Wherever a method is named below, the value is a machine-learned estimate of what it would give, not a calculation or measurement. Some random noise has been added.

For the 1NN complex of substitutional Se on the S site with an interstitial Au atom in zinc-blende ZnS, we find the ML-estimated HSE06 complex binding energy (sum of the two neutral formation energies minus that of the neutral pair) to be about 0.72 eV.
System: substitutional Co on the Si site as a nearest neighbour of Cr at an interstitial site in 3C-SiC; functional: ML-estimated HSE06; neutral complex binding energy: 3.6 eV.
If ML-estimated HSE06 is used for the nearest-neighbour configuration of the B interstitial and the V_Ga defect in GaAs (F-43m), the resulting binding energy (drop in energy from two distant neutral defects to one neutral pair) is 4.9 eV.
At the ML-estimated HSE06 level, the neutral binding energy (referenced to the two isolated neutral defects, positive if pairing is favoured) for HfZrO4 containing interstitial Pt and a single Hf vacancy as nearest neighbours is about 10.60 eV.
In this work, the defect-defect binding energy for a defect pair in rutile GeO2 with Sb at a site normally held by Ge next to the Mg_Ge substitutional defect (remark: all defects neutral) at the ML-estimated HSE06 level is 4.00 eV.
Question: For the 1NN complex of a single C atom replacing S with Si on the S sublattice in monolayer WS2, what is the neutral binding energy (referenced to the two isolated neutral defects, positive if pairing is favoured) in ML-estimated HSE06? Answer: 1.4 eV.
Question: For substitutional B on the Al site and Hf substituting for Al in adjacent positions in the AlAs lattice, what is the defect binding energy (pair and separate parts all uncharged, positive means bound) in ML-estimated HSE06? Answer: 0.92 eV.
In ML-estimated HSE06, the binding energy (drop in energy from two distant neutral defects to one neutral pair) associated with a single B interstitial next to one Sr atom in place of a host Sn atom in SnO is about 0.9 eV.
For reference, the ML-estimated HSE06 defect-defect binding energy for an interstitial O atom as a nearest neighbour of vanadium at an interstitial site in θ-Al2O3 (remark: all defects neutral) is about 5.58 eV.
